Machine-learning estimates, not calculations

trigonal Ni2In3(10-10) on top of rhombohedral Ti8C5(0001) / ML-predicted r2SCAN+rVV10 / interfacial work of separation 3.82 J/m²
Pm-3m PdCu3(110) on P-3m1 Zr5Te6(11-20) / ML-predicted r2SCAN+rVV10 / interfacial work of separation 2.54 J/m²
I4/mmm TiGa3(101) on R-3m Y2C(0001) / ML-predicted r2SCAN+rVV10 / interfacial work of separation 2.51 J/m²
tetragonal Sr2Nb5O9(001) on top of cubic ScPd3(111) / ML-predicted r2SCAN+rVV10 / interfacial work of separation 1.67 J/m²
R-3m PdCoO2(01-12) on R3m CsGeI3(11-20) / ML-predicted r2SCAN+rVV10 (remark: this method failed a lab check: work of separation) / interfacial work of separation 0.52 J/m²
orthorhombic LaRh(001) on top of hexagonal VB2(10-11) / ML-predicted r2SCAN+rVV10 / interfacial work of separation 2.48 J/m²
tetragonal Zr5Te4(100) on top of orthorhombic YSi(010) / ML-predicted r2SCAN+rVV10 / interfacial work of separation 0.83 J/m²
P4/nmm CaHI(001) on I4/mmm La2O2Te(102) / ML-predicted r2SCAN+rVV10 / interfacial work of separation 0.26 J/m²
rutile IrO2(100) on top of rock-salt ThP(100) / ML-predicted r2SCAN+rVV10 / interfacial work of separation 3.25 J/m²
cubic CoGa(110) on top of tetragonal CuInSe2(103) / ML-predicted r2SCAN+rVV10 (remark: this method failed a lab check: work of separation) / interfacial work of separation 1.48 J/m²
cubic ScAl3(110) on top of orthorhombic PdGe(111) / ML-predicted r2SCAN+rVV10 / interfacial work of separation 2.79 J/m²
cubic Ni3Ge(110) on top of tetragonal Zr2Si(101) / ML-predicted r2SCAN+rVV10 / interfacial work of separation 4.54 J/m²